Estimates for ideal, clean interfaces

surrogate r2SCAN+rVV10 run on film of Sm2O2S(01-11) on ZnO(11-20) finished: work per unit area to separate the interface into two free surfaces = 1.29 J m⁻²
surrogate r2SCAN+rVV10 run on film of TmAu(111) on CoPt(001) finished: work per unit area to separate the interface into two free surfaces = 3.68 J m⁻²